Properties predicted by machine learning for known or invented materials (not first-principles results)

When LiCa2InSi5O14 (P2_1/c, no. 14) is calculated with ML-r2SCAN, of the electrons alone, at long wavelengths, the n is 1.651. We ran ML-HSE06 on ScGeNbO6 (P42nm) and found that its n is 2.14. We ran ML-r2SCAN on BaGeN2 (Cmce, no. 64) and found that its n is 2.31. When Sr2ScGaS5 (Cmc2_1, no. 36) is calculated with ML-r2SCAN and r2SCAN+rVV10, the n is 2.33. When CaMn2GeO6 (Amm2, no. 38) is calculated with ML-HSE06, the n is 2.04. We ran ML-r2SCAN0, of the electrons alone, at long wavelengths on CaTaI7 (P2_1/m, no. 11) and found that its n is 2.22. When Nb2Se9 (C2/c) is calculated with ML-r2SCAN+rVV10 and PBEsol+U, the n is 3.13. When SnZn3O9 (Cc, no. 9) is calculated with ML-HSE06, the n is 1.80. We ran ML-HSE06 on ordered Na1.8Li1.2VF8 (Cmcm, no. 63) and found that its n is 1.439. We ran ML-r2SCAN on ThTe2 (P21/c) and found that its n is 3.73. When AlSnTe3 (P-31m) is calculated with ML-HSE06, the n is 3.23. When Cs2NaScF6 (Fm-3m) is calculated with ML-HSE06, the n is 1.489. We ran ML-r2SCAN and r2SCAN+rVV10 on AgBi5S8 (F-43m) and found that its n is 3.07. When K2YbAlF8 (I-42m, no. 121) is calculated with ML-HSE06, the n is 1.419. We ran ML-r2SCAN on Mg2ZnGeSe2S2 (Fmm2) and found that its n is 2.52. We ran ML-HSE06 on Ac2Ge2O7 (P212121) and found that its n is 1.81. We ran ML-r2SCAN on Li2AgO2 (Immm, no. 71) and found that its n is 2.35. When Sr2PrRuO6 (P2_1/c, no. 14) is calculated with ML-r2SCAN and HSE06, the n is 2.18. When SB2As2 (P2_1/c, no. 14) is calculated with ML-HSE06, the n is 2.82. We ran ML-r2SCAN and r2SCAN+rVV10 on GaGeSe (R-3m, no. 166) and found that its n is 2.95. We ran ML-HSE06 on Hg4Br7F (R3m, no. 160) and found that its n is 1.99. When BaZrF6 (Fm-3m, no. 225) is calculated with ML-r2SCAN, of the electrons alone, at long wavelengths, the n is 1.366. We ran ML-HSE06, on the structure from r2SCAN+rVV10, of the electrons alone, at long wavelengths on La4O4(O2)3 (C2/m, no. 12) and found that its n is 1.93. When BaO2 (Pnma, no. 62) is calculated with ML-HSE06, the n is 1.79. When SrCa2HgF8 (Cmmm) is calculated with ML-r2SCAN+U and HSE06, the n is 1.478. We ran ML-HSE06 on Fr2KYbF6 (Pnnm, no. 58) and found that its n is 1.479. When NaYBeF6 (P2_1/m, no. 11) is calculated with ML-HSE06, the n is 1.418. When GdFeO3 (R3c, no. 161) is calculated with ML-HSE06, on the structure from r2SCAN+U, of the electrons alone, at long wavelengths, the n is 2.25. We ran ML-r2SCAN+U and HSE06 on Ca2W3O8 (P63mc) and found that its n is 2.12. We ran ML-HSE06 on ordered Al0.5In0.5B3O6 (P2_1/c, no. 14) and found that its n is 1.67. We ran ML-r2SCAN+U and HSE06 on ZnTi4O8 (P-1, no. 2) and found that its n is 2.32. When V2(HSbSe3)3 (P6_3/m, no. 176) is calculated with ML-HSE06, the n is 3.02.